formula	space group	theory	remark	highest optical phonon frequency at Γ [cm⁻¹]
Fe3Rh12Cu	No. 123	ML-r2SCAN	without LO-TO splitting	262